| crystal | symmetry | functional | remark | result |
|---|---|---|---|---|
| Ca(111) on TaC(110) (rock salt structure) | - | ML-r²SCAN+rVV10 | this method failed a lab check | wetting angle θ 0 ° |
| Ga$_{24}$PtSr$_2$Zr$_{15}$ | Fmm2 | ML-r2SCAN | - | cohesive energy with SOC 4.47 eV atom⁻¹ |